Ba2ZnCrO6 in R-3m
functional: ML-r2SCAN shifted to the HSE06 gap
index of refraction along c at a wavelength of 589 nm: 2.91

Sr2HCl2F in #129
functional: ML-r2SCAN shifted to the HSE06 gap
index of refraction along c at a wavelength of 589 nm: 1.75

Zn2GaCr3Se8 in R-3m
functional: ML-r2SCAN shifted to the HSE06 gap
index of refraction along c at a wavelength of 589 nm: 3.65

CaSr3As2S9 in #2
functional: ML-r2SCAN shifted to the HSE06 gap
index of refraction along c at a wavelength of 589 nm: 2.35

MgNaK2Br5 in #36
functional: ML-r2SCAN+rVV10 shifted to the HSE06 gap
index of refraction along c at a wavelength of 589 nm: 1.74

Fe2Ra2O5 in #46
functional: ML-r2SCAN+U shifted to the HSE06 gap
index of refraction along c at a wavelength of 589 nm: 2.17

RbCrSnCl6 in P312
functional: ML-r2SCAN+U+rVV10 shifted to the HSE06 gap
index of refraction along c at a wavelength of 589 nm: 1.84

Cs2VAgTe6S in P-1
functional: ML-r2SCAN shifted to the HSE06 gap + SOC
index of refraction along c at a wavelength of 589 nm: 2.90

Sr2Pb2SeSI4 in R-3m
functional: ML-r2SCAN+rVV10 shifted to the HSE06 gap
index of refraction along c at a wavelength of 589 nm: 2.50

PaTlBr6 in #148
functional: ML-r2SCAN+rVV10 shifted to the HSE06 gap
index of refraction along c at a wavelength of 589 nm: 2.09

Bi2Hg6Te5SeI4Br2 in #156
functional: ML-r2SCAN shifted to the HSE06 gap + SOC
index of refraction along c at a wavelength of 589 nm: 3.55

Fr2BaCl3F in Immm
functional: ML-r2SCAN+rVV10 shifted to the HSE06 gap
index of refraction along c at a wavelength of 589 nm: 1.66

CsSeF6 in #166
functional: ML-r2SCAN shifted to the HSE06 gap
index of refraction along c at a wavelength of 589 nm: 1.52

ZnSrSbCl in #166
functional: ML-r2SCAN+rVV10 shifted to the HSE06 gap
index of refraction along c at a wavelength of 589 nm: 2.96

Rb2GeCl5F in #107
functional: ML-r2SCAN+rVV10 shifted to the HSE06 gap
index of refraction along c at a wavelength of 589 nm: 1.70

S2H6N8O3Pb in P21/c
functional: ML-r2SCAN+rVV10 shifted to the HSE06 gap
index of refraction along c at a wavelength of 589 nm: 1.85